B2AlN3 (No. 44); ML-r2SCAN shifted to the HSE06 gap; birefringence in the long-wavelength limit 0.040
BiMnAlO6 (No. 163); ML-r2SCAN+U shifted to the HSE06 gap; birefringence in the long-wavelength limit 0.099
KBi3O4Cl2 (No. 38); ML-r2SCAN shifted to the HSE06 gap; birefringence in the long-wavelength limit 0.128
AcSbF8 (No. 11); ML-r2SCAN shifted to the HSE06 gap; birefringence in the long-wavelength limit 0.0194
Al2(AsO4)(OH)3 (No. 12); ML-r2SCAN shifted to the HSE06 gap; birefringence in the long-wavelength limit 0.0199
Tl2InH9O9 (No. 155); ML-r2SCAN+rVV10 shifted to the HSE06 gap; birefringence in the long-wavelength limit 0.032
KCaBiCl6 (No. 4); ML-r2SCAN shifted to the HSE06 gap + SOC; birefringence in the long-wavelength limit 0.029
MgPdF6 (No. 12); ML-r2SCAN+rVV10 shifted to the HSE06 gap; birefringence in the long-wavelength limit 0.063
Sr2ScLi5S6 (No. 12); ML-r2SCAN shifted to the HSE06 gap; birefringence in the long-wavelength limit 0.037
C13H10ClBrO3Se (P-1); ML-r2SCAN+rVV10 shifted to the HSE06 gap; birefringence in the long-wavelength limit 0.33
Cu3AuGa4Te8 (No. 1); ML-r2SCAN+rVV10 shifted to the HSE06 gap; birefringence in the long-wavelength limit 0.031
CsRb13MnSn4Se2S15 (No. 13); ML-r2SCAN+rVV10 shifted to the HSE06 gap; birefringence in the long-wavelength limit 0.085
Ca3Mg4CdCl16 (No. 20); ML-r2SCAN shifted to the HSE06 gap; birefringence in the long-wavelength limit 0.0093
H6UO6 (No. 8); ML-r2SCAN shifted to the HSE06 gap + SOC; birefringence in the long-wavelength limit 0.082
Mn5CoGe2S2O17 (No. 1); ML-r2SCAN+U shifted to the HSE06 gap; birefringence in the long-wavelength limit 0.045
Na3AuF6 (Cmc21); ML-r2SCAN shifted to the HSE06 gap; birefringence in the long-wavelength limit 0.082
CsPb(SiO3)F (P-6m2); ML-r2SCAN shifted to the HSE06 gap + SOC; birefringence in the long-wavelength limit 0.046
KBC4N4 (No. 88); ML-r2SCAN shifted to the HSE06 gap; birefringence in the long-wavelength limit 0.0092
cerium(IV) molybdate (CeMo2O8) (No. 15); ML-r2SCAN shifted to the HSE06 gap; birefringence in the long-wavelength limit 0.108
Sr2CrZrO6 (No. 87); ML-r2SCAN+U shifted to the HSE06 gap; birefringence in the long-wavelength limit 0.091
(BaH4)2Cr3O8 (P4bm); ML-r2SCAN+U+rVV10 shifted to the HSE06 gap; birefringence in the long-wavelength limit 0.0232
FeGeTeO6 (No. 163); ML-r2SCAN+U shifted to the HSE06 gap; birefringence in the long-wavelength limit 0.065
C8H5N5 (No. 2); ML-r2SCAN+rVV10 shifted to the HSE06 gap; birefringence in the long-wavelength limit 0.46
LiYIn2Cl6 (No. 14); ML-r2SCAN+rVV10 shifted to the HSE06 gap; birefringence in the long-wavelength limit 0.0157